Estimated by a model fitted to DFT

{"formula": "TiAl(101) on MgB-ended MgB2(10−14) (aluminium diboride structure)", "xc": "ML-r2SCAN+rVV10", "remark": "this method has passed no lab check, and failed one on pairs that react", "work of separation [J/m²]": 2.74}
{"formula": "Pm-3m TbHg(100) on I-42d SiO2(100)", "xc": "ML-r2SCAN+rVV10", "remark": "this method failed a lab check: work of separation", "work of separation [J/m²]": 3.08}
{"formula": "Fm-3m Ca(111) on Pm-3m Cu3Au(111)", "xc": "ML-r2SCAN+rVV10", "work of separation [J/m²]": 2.29}
{"formula": "Pt3Sn (111) bonded to OsO2 (101)", "xc": "ML-r2SCAN+rVV10", "remark": "this method has passed no lab check, and failed one on pairs that react", "work of separation [J/m²]": 1.93}
{"formula": "1T'-MoTe2 (001)/NbSb2 (001) junction", "xc": "ML-r2SCAN+rVV10", "work of separation [J/m²]": 1.19}
{"formula": "Ag (111) bonded to rutile-structured GeO2 (100)", "xc": "ML-r2SCAN+rVV10", "remark": "this method failed a lab check: a work of adhesion's change between two substrates", "work of separation [J/m²]": 0.63}
{"formula": "TlInS2 (10-12)/Na2S (111) junction", "xc": "ML-r2SCAN+rVV10", "work of separation [J/m²]": 0.35}
{"formula": "Pm-3m AuZn(100) on I-42m Cu2HgSiTe4(001)", "xc": "ML-r2SCAN+rVV10", "remark": "this method failed a lab check: work of separation", "work of separation [J/m²]": 1.22}
{"formula": "MgGeAs2 (001)/rhombohedral BaTiO3 (11-20) junction", "xc": "ML-r2SCAN+rVV10", "work of separation [J/m²]": 1.14}
{"formula": "LuS (100)/LiI (110) junction", "xc": "ML-r2SCAN+rVV10", "remark": "this method failed a lab check: work of separation", "work of separation [J/m²]": 0.35}
{"formula": "RhTe (10-10)/cubic ZrO2 (110) junction", "xc": "ML-r2SCAN+rVV10", "remark": "this method failed a lab check: work of separation", "work of separation [J/m²]": 0.43}
{"formula": "TaGe2 (0001)/RuGa2 (001) junction", "xc": "ML-r2SCAN+rVV10", "remark": "this method failed a lab check: work of separation", "work of separation [J/m²]": 3.78}